Surrogate-model predictions

formula, system, method, "E_bind ((La_{Hf}–Na_{Hf})′ from La_{Hf}′ + Na_{Hf}^{×}, isolated defects minus complex) [eV]"
m-HfO2, La-Na pair (LaHf–NaHf), ML-predicted DFT-HSE06, 0.88